1. cerium indium boride Ce2InB2 (Cmmm, orthorhombic): ML-DFT-r2SCAN absorptive part of the interband relative permittivity at 2 eV 18.8